Machine-learning estimates, not calculations

[ML-estimated r2SCAN+rVV10] cubic KBr(100) covered by pyrochlore La2Sn2O7(100): ideal work of separation (W_sep) = 0.34 J m-2
[ML-estimated r2SCAN+rVV10] TiAl(101) on an anti-CdI2-structured Ta2C(01−11) substrate (remark: this method has passed no lab check, and failed one on pairs that react): separation work = 3.86 J m-2
[ML-estimated r2SCAN+rVV10] I41md TaAs(103) on P6/mmm MgB2(10-10): ideal work of separation (W_sep) = 2.32 J m-2
[ML-estimated r2SCAN+rVV10] Pnma MoGe2(100) on P63/mmc Os(10-10): ideal work of separation (W_sep) = 4.09 J m-2
[ML-estimated r2SCAN+rVV10] orthorhombic LiC(112) covered by orthorhombic Ba2ZnAs2(110): ideal work of separation (W_sep) = 0.6 J m-2
[ML-estimated r2SCAN+rVV10] tetragonal CuInSe2(110) covered by tetragonal SnF4(001): ideal work of separation (W_sep) = 0.43 J m-2
[ML-estimated r2SCAN+rVV10] Cmcm ZrSi2(010) on Cmcm TiSi2(001): ideal work of separation (W_sep) = 2.78 J m-2
[ML-estimated r2SCAN+rVV10] orthorhombic Pd2B(101) covered by marcasite-type NiSb2(010): ideal work of separation (W_sep) = 1.88 J m-2
[ML-estimated r2SCAN+rVV10] tetragonal WO3(001) covered by CsCl-type HoHg(110) (remark: this method failed a lab check: work of separation): ideal work of separation (W_sep) = 2.41 J m-2
[ML-estimated r2SCAN+rVV10] orthorhombic PtSi(011) covered by NiAs-type RhTe(10-10): ideal work of separation (W_sep) = 1.94 J m-2
[ML-estimated r2SCAN+rVV10] I4/mmm Pt2Si(101) on P4/n SrBr2(100) (remark: this method failed a lab check: work of separation): ideal work of separation (W_sep) = 0.77 J m-2
[ML-estimated r2SCAN+rVV10] cubic SrCl2(110) covered by hexagonal Yb3Si5(10-11) (remark: this method failed a lab check: work of separation): ideal work of separation (W_sep) = 0.75 J m-2